These calculated values have been blurred a little, so none is exact.

For C on O's site next to Sr on Hf's site in HfO2 (Pca21), the minimum energy found with respect to the nearest pair for charge -4 and defect–defect distance 4.59 Å at the approximate r2SCAN meta-GGA level of theory is -0.9 eV.
Note on C_O-Y_Hf in hafnium oxide (Pca21): metastable (+1/+2) double donor level above the valence band with approximate r2SCAN meta-GGA is about 1.89 eV.
Property: Φ_Bn; system: Mo3Si on InGaAs2(110) (remark: this method failed a lab check: a barrier's change between two contacts on one III–V crystal; this method failed a lab check: a barrier's change between two nitrides or other such compounds on Si or Ge); approximate r²SCAN with HSE06 band edges value: about -0.21 eV.
We report the approximate HSE06 hybrid DFT 2D migration barrier in the (0 0 1) plane for Pd_i diffusion in bulk 2H-tungsten disulfide (charge state 0) as 1.2 eV.
Approximate r2SCAN meta-GGA (+1/+2) double donor level above the valence band for O on C's site next to P on Si's site in 3C-SiC (F-43m): 1.0 eV.
Property: grain boundary segregation free energy; system: Ta with S in solid solution (450 K); approximate r2SCAN meta-GGA value: -3.79 eV.
What does approximate HSE06 hybrid DFT give for the (−3/−1) transition level below the conduction band of Ge on Si's site next to interstitial H in β-Si3N4 (P63/m) (remark: some electrons of Ge_Si–H_i(-3) may be the host's own)? 0.09 eV.
The segregation energy per point defect that approximate r2SCAN meta-GGA assigns to a Σ7(123) grain boundary in Mo, second form, with C in hole 1 is about -2.2 eV.
For migration of the Ta_Ti–V_Ti pair in rutile titanium dioxide (charge state -3), we find the approximate HSE06 hybrid DFT highest TS energy among impurity hops to be about 2.28 eV.
Question: For Imm2 Cu2GeTe3(010) on F-43m GaSb(110) (remark: this method failed a lab check: a barrier's change between two metals on one substrate), what is the Φ_Bn in approximate r²SCAN+rVV10 with HSE06 band edges? Answer: 0.98 eV.
With exchange and correlation described by approximate HSE06 hybrid DFT, the pairing energy for Si_B^0 + V_B^-2 -> (Si_B-V_B)^-2 (positive if bound) for Si_B-V_B in h-boron nitride (remark: v_B can rearrange into a lower defect) is about 3.00 eV.
The diffusional activation energy for migration of the Ni_W–V_W pair in bcc tungsten, according to approximate r2SCAN meta-GGA, is 5.14 eV.
When the Si/Si0.75Ge0.25(001) heterostructure with Zn replacing an interfacial Ge or Si atom (0.83 × 10¹⁴ atoms per square centimeter) (remark: the alloy is an ordered stand-in) is treated with approximate r2SCAN meta-GGA, the impurity energy at the interface relative to the Si interior is -0.24 eV.
